Rough figures, taken from calculations and perturbed at random

rutile GeO2, N_{O}–Si_{Ge} pair / approximate DFT-HSE06 (remark: N_O–Si_Ge(+5) may not be converged; N_O–Si_Ge(+4) has rearranged away from the named sites) / (+5/+4) charge transition level below the CBM: 3.32 eV
bixbyite In2O3 in Ia-3, no. 206, Mo_{In}–Zr_{In} pair / approximate DFT-HSE06 / (+3/+2) charge transition level below the CBM: 1.1 eV
InGaZnO4 in P2/m, no. 10, Al_{Ga}–Va_{Zn} pair, compositionally ordered alloy / approximate DFT-HSE06 (remark: the host may rearrange around Al_Ga–v_Zn(+1); a lower state of Al_Ga–v_Zn(+1) may be missing; Al_Ga–v_Zn can rearrange into a lower defect) / (+1/-2) charge transition level below the CBM: 1.65 eV